Machine-learning estimates, not calculations

According to ML-HSE06, manganese incorporated on the hafnium sublattice adjacent to fluorine incorporated on the oxygen sublattice in monoclinic hafnia (remark: shallow levels aren't counted) has a (−/2−) level relative to the valence band maximum of 4.78 eV.